Task: estimate the ML-r2SCAN meta-GGA result for Sc3BO6 (space group Cmc2_1).
Answer: strongest infrared line 664 cm-1

Q: What does ML-r2SCAN meta-GGA give for Sr3MgGeN4 (space group Pnna)?
A: The strongest infrared line is 469 cm-1.

Q: What does ML-r2SCAN meta-GGA give for LaSc(BO3)2 (space group R-3)?
A: The strongest infrared line is 1233 cm-1.

Task: estimate the ML-r2SCAN meta-GGA result for MgZn2SO6 (space group R3).
Answer: strongest infrared line 682 cm-1